Estimates for ideal, clean interfaces

P21/m Pt6Si5(001) on P-62m CaAgP(0001)
functional: ML-predicted r2SCAN+rVV10
remark: this method failed a lab check: work of separation
work of separation: 1.63 J/m²